| Crystal | Space group | Functional | Result |
|---|---|---|---|
| Zn$_{4}$GaSn | F-43m | ML-r²SCAN | bare plasma frequency ω$_{pl}$ 9.52 eV |
| SrYb$_{2}$Al$_{2}$SiSn$_{2}$ | P-4 | ML-r²SCAN | bare plasma frequency ω$_{pl}$ 1.61 eV |
| Ni3Bi2S2 | I213 | ML-r²SCAN+rVV10 | bare plasma frequency ω$_{pl}$ 3.11 eV |
| NbPd6Au | P4/mmm | ML-r²SCAN | bare plasma frequency ω$_{pl}$ 3.86 eV |
| SrCaMg$_{2}$In$_{4}$ | Cm | ML-r²SCAN | bare plasma frequency ω$_{pl}$ 3.42 eV |
| SrCa$_{2}$Al$_{2}$Zn$_{8}$Au$_{7}$ | P1 | ML-r²SCAN | bare plasma frequency ω$_{pl}$ 4.29 eV |
| V$_{2}$NiIr$_{4}$Pt$_{4}$ | C2/m | ML-r²SCAN | bare plasma frequency ω$_{pl}$ 3.69 eV |
| Y12Ni6Au | I4mm | ML-r²SCAN | bare plasma frequency ω$_{pl}$ 1.66 eV |
| BaCu$_{2}$Ga | P6$_{3}$/mmc | ML-r²SCAN | bare plasma frequency ω$_{pl}$ 5.00 eV |
| W4NiB14 | P4/mnc | ML-r²SCAN | bare plasma frequency ω$_{pl}$ 3.08 eV |
| Ca8Sb5Te | I-4 | ML-r²SCAN+rVV10 | bare plasma frequency ω$_{pl}$ 1.62 eV |
| LaRuZn | P-62m | ML-r²SCAN | bare plasma frequency ω$_{pl}$ 2.95 eV |
| La3Ni2Ag2Si4 | Immm | ML-r²SCAN | bare plasma frequency ω$_{pl}$ 3.24 eV |
| Y2Nb2TlGa3B3Pb | P-6m2 | ML-r²SCAN | bare plasma frequency ω$_{pl}$ 3.52 eV |
| Zr$_{2}$Zn$_{2}$Sn | Cmmm | ML-r²SCAN | bare plasma frequency ω$_{pl}$ 3.13 eV |
| Hf$_{4}$AsSiC$_{2}$ | P-6m2 | ML-r²SCAN | bare plasma frequency ω$_{pl}$ 3.97 eV |
| Ta$_{3}$LaCu$_{4}$ | R-3m | ML-r²SCAN | bare plasma frequency ω$_{pl}$ 3.43 eV |
| La$_{7}$V$_{6}$Se$_{7}$ | P4/mmm | ML-r²SCAN | bare plasma frequency ω$_{pl}$ 2.00 eV |
| Nb$_{3}$In | Pm-3n | ML-r²SCAN, from the Fermi surface | average plasma frequency 4.09 eV |
| Ni$_{3}$Ge$_{4}$ | R-3m | ML-r²SCAN, from the Fermi surface | average plasma frequency 6.25 eV |
| ZnGaSn | R-3m | ML-r²SCAN | bare plasma frequency ω$_{pl}$ 9.07 eV |
| Rh$_{2}$Pt$_{8}$Sr | R-3m | ML-r²SCAN | bare plasma frequency ω$_{pl}$ 4.02 eV |
| V$_{4}$Ni$_{2}$In$_{5}$ | P2/m | ML-r²SCAN | bare plasma frequency ω$_{pl}$ 1.89 eV |
| Pd5Mn7 | C2/m | ML-r²SCAN | bare plasma frequency ω$_{pl}$ 2.80 eV |
| MgV | Pmmn | ML-r²SCAN | bare plasma frequency ω$_{pl}$ 2.90 eV |
| Mg$_{8}$Rh$_{2}$Pd | C2/m | ML-r²SCAN | bare plasma frequency ω$_{pl}$ 4.99 eV |
| CoRh2Pt5 | Fmmm | ML-r²SCAN | bare plasma frequency ω$_{pl}$ 5.52 eV |
| Ba$_{2}$SrFe$_{2}$Si$_{2}$Ge$_{4}$Se | P4mm | ML-r²SCAN | bare plasma frequency ω$_{pl}$ 2.39 eV |
| CaPd2Au | P4/mmm | ML-r²SCAN | bare plasma frequency ω$_{pl}$ 5.06 eV |
| Pd$_{4}$Zn$_{5}$Ru | C2/m | ML-r²SCAN | bare plasma frequency ω$_{pl}$ 4.39 eV |
| Nd4Zn3Ga | R-3m | ML-r²SCAN | bare plasma frequency ω$_{pl}$ 3.36 eV |
| CuInGa$_{5}$ | P4/mmm | ML-r²SCAN | bare plasma frequency ω$_{pl}$ 8.62 eV |